Machine-learning estimates, not calculations

crystal & theory & remark & work of separation [J/m^2] \\
\hline
Zn(0001)/Si$_3$Ge(110) [diamond structure (100)] interface & surrogate r2SCAN+rVV10 & this method failed a lab check: work of separation & 1.67 \\
P6/mmm YB2(11-20) on P31c Si3N4(10-10) & surrogate r2SCAN+rVV10 & this method failed a lab check: work of separation & 2.91 \\
ScPt(111)/LaRu$_2$(111) interface & surrogate r2SCAN+rVV10 & - & 2.64 \\
PtCoO$_2$(0001)/Zr$_5$Al$_3$C(0001) interface & surrogate r2SCAN+rVV10 & - & 6.25 \\
Ca$_4$P$_2$O(101)/RbLaSe$_2$(0001) interface & surrogate r2SCAN+rVV10 & - & 0.74 \\
tetragonal BaTiO$_3$(100)/SiGe(110) interface & surrogate r2SCAN+rVV10 & - & 1.12 \\
RuAl(110) on Ta-ended TaN(10−12) (tungsten carbide structure) & surrogate r2SCAN+rVV10 & this method has passed no lab check, and failed one on pairs that react & 4.17 \\
Ir(111) deposited on V$_2$C(110) & surrogate r2SCAN+rVV10 & this method has passed no lab check, and failed one on pairs that react & 5.31 \\
P63/mmc Ru(0001) on P21/m ZrTe3(10-1) & surrogate r2SCAN+rVV10 & - & 2.27 \\
Cu(110)/Ir$_3$Si(001) interface & surrogate r2SCAN+rVV10 & - & 4.23 \\
CuTe(001)/Sr$_2$TiO$_4$(001) interface & surrogate r2SCAN+rVV10 & this method failed a lab check: work of separation & 0.32 \\
Sr(111) on MgF2(101) (rutile structure) & surrogate r2SCAN+rVV10 & this method failed a lab check: a work of adhesion's change between two substrates & 0.52 \\
FePt(101)/Cu$_3$Au(111) interface & surrogate r2SCAN+rVV10 & - & 3.49 \\
TiAlN$_2$(110) [rock salt (100)]/cubic ZnS(100) interface & surrogate r2SCAN+rVV10 & this method failed a lab check: work of separation & 0.86 \\
Nb(100)/Ir$_2$Si(001) interface & surrogate r2SCAN+rVV10 & - & 5.16 \\
WC(11$\bar{2}$0)/Sr$_2$Si(001) interface & surrogate r2SCAN+rVV10 & this method failed a lab check: work of separation & 2.22 \\
Co$_2$Si(001)/tetragonal MoO$_2$(001) interface & surrogate r2SCAN+rVV10 & - & 2.39 \\
Cu$_3$Au(100)/TbZn(110) interface & surrogate r2SCAN+rVV10 & - & 2.88 \\
Ti$_2$GaC(0001)/Nb$_2$Se$_9$(010) interface & surrogate r2SCAN+rVV10 & this method failed a lab check: work of separation & 3.76 \\
Nd(0001)/Li$_2$O(111) interface & surrogate r2SCAN+rVV10 & this method failed a lab check: work of separation & 0.54 \\
InN(10$\bar{1}$0)/Cu$_2$O(111) interface & surrogate r2SCAN+rVV10 & - & 1.75 \\
P63/mcm Hf5Si3(10-10) on Pnma SrTa2O6(100) & surrogate r2SCAN+rVV10 & this method failed a lab check: work of separation & 2.15 \\
YbIn(111)/YMg(110) interface & surrogate r2SCAN+rVV10 & - & 1.92 \\
RuAl(100)/V$_2$C(110) interface & surrogate r2SCAN+rVV10 & - & 6.39 \\